Estimates from a network trained on simulations for materials that may not exist (not simulated directly)

At the ML-r2SCAN level, Sb$_{16}$As$_{8}$Se$_{9}$O$_{3}$ [Cmme] shows a reflectance at 550 nm of 56 %.
At the ML-r2SCAN level, La$_{3}$Zn$_{2}$SnGe$_{5}$ [P$\bar{6}$2m] shows a reflectance at 550 nm of 55 %.
At the ML-r2SCAN level, Sc$_{5}$PtAl$_{4}$ [P4/mmm] shows a reflectance at 550 nm of 58 %.
At the ML-r2SCAN level, Zr$_{2}$RhRu [Pmmm] shows a reflectance at 550 nm of 46 %.
At the ML-r2SCAN level, BaSc$_{2}$Si [Pmmn] shows a reflectance at 550 nm of 43 %.
At the ML-r2SCAN level, La$_{2}$Pt$_{3}$NiSi$_{4}$ [P$\bar{4}$m2] shows a reflectance at 550 nm of 43 %.
According to ML-r2SCAN, Sc$_{5}$Ni$_{2}$Cu [I4/mcm] has a reflectance at 550 nm of 53 %.
At the ML-r2SCAN+rVV10 level, Hf3RuI3 [P21/m] shows a reflectance at 550 nm of 35 %.
According to ML-r2SCAN, Pd$_{4}$Pt [Pmn2$_{1}$] has a reflectance at 550 nm of 71 %.
At the ML-r2SCAN level, Ca$_{4}$MgAl$_{8}$RuAu$_{6}$ [Pmm2] shows a reflectance at 550 nm of 54 %.
According to ML-r2SCAN, CrRh$_{6}$Al$_{5}$ [Immm] has a reflectance at 550 nm of 51 %.
At the ML-r2SCAN level, TiRuGe [Pnma] shows a reflectance at 550 nm of 55 %.
According to ML-r2SCAN, Y$_{6}$Zr$_{3}$Sc$_{2}$Zn$_{12}$Cr$_{4}$ [C2/m] has a reflectance at 550 nm of 53 %.
According to ML-r2SCAN, La$_{8}$AlIn$_{3}$Ag$_{4}$ [P4/mmm] has a reflectance at 550 nm of 57 %.
At the ML-r2SCAN level, CaNi$_{12}$Ge$_{6}$ [Cmc2$_{1}$] shows a reflectance at 550 nm of 53 %.
According to ML-r2SCAN, La$_{2}$Au$_{2}$In$_{3}$ [Pmm2] has a reflectance at 550 nm of 57 %.
According to ML-r2SCAN, Mg$_{8}$AgTc$_{2}$ [Immm] has a reflectance at 550 nm of 59 %.
At the ML-r2SCAN level, YTiCrP$_{2}$ [P2/m] shows a reflectance at 550 nm of 45 %.
At the ML-r2SCAN level, Mg$_{2}$Ni$_{2}$Si [C2/c] shows a reflectance at 550 nm of 56 %.
At the ML-r2SCAN level, LiMg$_{3}$Al$_{2}$Ag$_{3}$ [R32] shows a reflectance at 550 nm of 68 %.
At the ML-r2SCAN level, La$_{4}$RhSn [P2$_{1}$/m] shows a reflectance at 550 nm of 52 %.
At the ML-r2SCAN level, HfMnTl$_{5}$ [P4/mmm] shows a reflectance at 550 nm of 65 %.
According to ML-r2SCAN, MgPdSn$_{2}$ [P4/mmm] has a reflectance at 550 nm of 71 %.
At the ML-r2SCAN level, Ba$_{15}$Mg$_{16}$Zn$_{4}$Sn$_{5}$ [P4/mmm] shows a reflectance at 550 nm of 54 %.